| compound | space group | functional | result |
|---|---|---|---|
| YIr₂(100) [Fd3̄m]/HfO₂(001) [P4₂/nmc] interface, coincidence cell 3 | - | ML-r2SCAN+rVV10 | interface dipole potential step ΔV -0.65 eV |
| Zr2Ni2IrPdAl2 | P-4m2 | ML-r2SCAN | energy of formation including the spin-orbit interaction -0.74 eV per atom |